Source of all values: a machine-learned model estimating the named method's output, not calculations or measurements. Some random noise has been added.

If surrogate HSE06 is used for Sr on Si's site next to interstitial Cl in diamond cubic Si (Fd-3m), the resulting binding energy (neutral pair from neutral constituents, energy cost of separating the pair) is 2.1 eV.
Applied to F on Si's site next to Mg on Si's site in diamond cubic Si (Fd-3m), surrogate HSE06 gives the binding energy (positive if they attract) (between neutral defects) as about 2.88 eV.
Estimated binding energy (positive if they attract) (between neutral defects) for a substitutional hydrogen impurity paired with an interstitial iron atom (H_{Ge}–Fe_{i}) in diamond-cubic germanium (Fd-3m) (surrogate HSE06): 2.8 eV.
With surrogate HSE06, the interstitial-to-cluster binding energy for silicon-I containing the S interstitial attached to a vacant site bordered by four Be in substitutional positions (remark: all defects neutral) is 5.5 eV.
Surrogate HSE06 binding energy (positive if they attract) (between neutral defects) for the Pd(i)–Ga(Si) center in zinc-blende SiGe (F-43m, cubic, ordered alloy phase): 1.5 eV.
The surrogate HSE06 functional places the total association energy (energy released when the vacancy and all dopants come together, all species neutral) for a monovacancy with two S and two N substituted in its first shell in diamond cubic Si (Fd-3m) at about 10.8 eV.
The surrogate HSE06 data give the pair binding energy (positive if bound) for neutral defects for a substitutional titanium impurity next to oxygen in an interstitial position in germanium (Ge) as about 1.66 eV.
The binding energy of the complex for neutral defects (energy released on pairing) for the As–N complex (As_Ge–N_i) in α-Ge, according to surrogate HSE06, is 1.1 eV.
The value we adopt for the surrogate HSE06 binding energy Eb (neutral defects, positive means attraction) of the barium-niobium pair (Ba_Ge–Nb_Ge) in α-Ge is 3.0 eV.
Surrogate HSE06 predicts the pair binding energy (> 0 is attractive) for neutral defects for Ge-site P adjacent to Ge-site Ni in zinc-blende SiGe (#216, an ordered alloy) to be 1.1 eV.
Surrogate HSE06 binding energy Eb (energy released on pairing) for neutral defects for the La_Si-Li_i associate in zinc blende SiGe (compositionally ordered alloy): 1.6 eV.
Within surrogate HSE06, the binding energy (energy cost of separating the pair) for neutral defects for platinum at a substitutional site paired with fluorine at a substitutional site (Pt_{Si}–F_{Si}) in silicon (Si) comes to 2.5 eV.
